# Machine-learning estimates for materials that may not exist (not first-principles results)

compound  symmetry  system  method  remark  result
InNi2Ag4Pd9Au2  P4/mmm  -  ML-r2SCAN  -  formation enthalpy -0.13 eV/atom
ReRh/a-SiO2 stack  -  -  ML-r2SCAN  a learned potential made the glass  work of separation W_sep without relaxation 0.72 J m-2
Sr2YAsO6  Fm-3m  -  ML-HSE06  -  predicted energy band gap 5.77 eV
Pb(001) coating on LiTaO3(11−20)  -  -  ML-r²SCAN+rVV10  this method failed a lab check  interfacial cleavage energy 0.37 J m-2
RbV4S5  C2/m  -  ML-r²SCAN+rVV10, from the Fermi surface  -  average unscreened plasma frequency 0.92 eV
BaH6F8  P-62c  (10-10) facet, from the bulk band edges  ML-r2SCAN  -  ionization energy 9.41 eV
Sc5Si2O12  C2/m  one silicon and one scandium atom with their lattice sites swapped, charge: 0  ML-r2SCAN  -  formation energy of a pair of neighbouring anti-site defects 2.36 eV
Fm-3m ErSb(100) on F-43m SiGe(110)  -  -  ML-r²SCAN+rVV10  this method failed a lab check  work of separation (WoS) 1.08 J m-2
a-MgO-SiO2 (46 mol% SiO2, balance MgO)  -  -  ML-r2SCAN  a learned potential made the glass  predicted electronic gap counting tail states 4.23 eV
D03 LaMg3(100)/trigonal CaZn2P2(10-11) interface  -  -  ML-r²SCAN+rVV10  this method failed a lab check  work of separation (WoS) 1.24 J m-2
intermetallic Ag2ZrIn  P4mm  one zirconium and one silver atom with their lattice sites swapped, charge: 0  ML-r2SCAN  -  formation energy of a pair of neighbouring anti-site defects 1.34 eV
F-43m CdSe(110) on R-3m BaGeF6(01-12)  -  -  ML-r²SCAN+rVV10 with HSE06 band edges  -  valence band offset E_v(film) − E_v(substrate) 4.68 eV
yttrium magnesium carbide Y3MgC  Pm-3m  one carbon and one yttrium atom with their lattice sites swapped, charge: 0  ML-r2SCAN  -  formation energy of a pair of neighbouring anti-site defects 7.25 eV
amorphous Zr66Sb31Sr3 oxide  -  -  ML-r2SCAN  a learned potential made the glass  static relative permittivity 19.1
Zr4C2BiSb  P-6m2  -  ML-r2SCAN  -  bulk modulus B 136 GPa
Ta3Bi6Pd24PbAu3  C2/m  -  ML-r2SCAN  -  plasma energy ħω_p 2.82 eV
UPu4Te10  I4/m  -  ML-r2SCAN  -  predicted energy band gap 0.00 eV
Zn3Pt on amorphous ZrO2  -  -  ML-r2SCAN  a learned potential made the glass  work of separation W_sep without relaxation 1.18 J m-2
Ca3Al3NbSi2O14  P321  H interstitial  ML-HSE06  further charges may be stable  (0/+) thermodynamic transition level above the valence band edge 4.39 eV
sodium lithium aluminum telluride NaLiAl2Te4  I-4  -  ML-r2SCAN  -  predicted energy band gap 2.82 eV
Hf2TiCrFeIr2Pd  P-6m2  -  ML-r2SCAN  -  formation enthalpy -0.60 eV/atom
scandium indium nitride ScInN2  Pmc2_1  N_{i} diffusion, path: the easiest  ML-HSE06 on a learned potential's paths  -  migration barrier 1.47 eV
Y3Th3Ti3N10  P63/mmc  (10-10) surface  ML-r2SCAN  -  vacuum work function 2.76 eV
intermetallic LaSnRh2Ga2  P-3m1  (0001) facet  ML-r2SCAN  -  specific surface energy 1.20 J m-2
interface of Ge0.9375Sn0.0625 with Si (substrate: Al0.875Ga0.125As(001))  -  -  ML-HSE06+SOC  this method failed a lab check  valence band offset E_v(first layer) − E_v(second layer) 0.76 eV
Pd7Zn3  C2/m  -  ML-r2SCAN  -  unscreened plasma frequency ω_p from the r²SCAN functional 4.25 eV
magnesium nickel manganese oxide Mg6NiMnO8  P4/mmm  (112) facet  ML-r2SCAN  -  ionization energy 3.47 eV
intermetallic Ba2Ca4Ga6Ag  Imma  -  ML-r²SCAN, from the Fermi surface  -  average unscreened plasma frequency 2.37 eV
Hf6N4Sn  Cmcm  neutral vacant Sn site, Sn-rich  ML-r2SCAN  -  defect formation energy 1.58 eV
Bi(01-12) contact to single-layer BiOBr  -  -  ML-r²SCAN+rVV10  -  ideal work of separation (unrelaxed) 0.25 J m-2
nickel bismuth tantalum oxide NiBi2Ta2O9  Cmc2_1  Zn substitutional on Ni  ML-r²SCAN with HSE06 band edges  further charges may be stable  (-/0) thermodynamic transition level above the valence band edge 3.53 eV
gadolinium titanium oxide Gd2Ti4O11  C2/c  -  ML-PBE0  -  formation enthalpy -3.39 eV/atom